Estimated by a model fitted to DFT

{"compound": "Al2O3", "space_group": "C2/m", "system": "I migration by the vacancy mechanism, θ-phase, on O's site, paired with a vacancy of O, charge +3", "method": "ML-HSE06 hybrid DFT", "migration barrier [eV]": 2.7}